# Learned estimates of DFT results for known or invented materials

With ML-r2SCAN+rVV10, we obtain for CrSbS3 (P21/m) a mean atomic volume of 21.3 Å^3/atom.

Calculations on Tl8Cu8NiIr7O48 (P-1) with ML-r2SCAN yield a mean-field ordering temperature of 163 K.

With ML-HSE06, we obtain for Ga2Tl5Al3Se10 (P312) a R (below E_g) of 0.208.

Calculations on Zn4Cu4Ca3 (Immm) with ML-r2SCAN yield a plasmonic figure of merit −ε′/ε″ at 633 nm of 1.65.